ML estimates:

ML-r2SCAN+rVV10 run on titanium ditelluride (R3m, no. 160) finished: modulus of rigidity (G) = 18.2 GPa